Values estimated by a neural network for real and hypothetical materials (not calculations)

[ML-r²SCAN] KScW2O8 (space group P-3m1), (10-12) surface, from the bulk band edges: ionization potential = 8.19 eV
[ML-r²SCAN] orthorhombic TaCoAs (110) (space group Pnma): WF = 4.32 eV